Properties predicted by machine learning.

When RbZnGaH2F3 in Pna21 is calculated with ML-r2SCAN shifted to the HSE06 gap, the estimated absorption edge offset above Eg is 0.212 eV.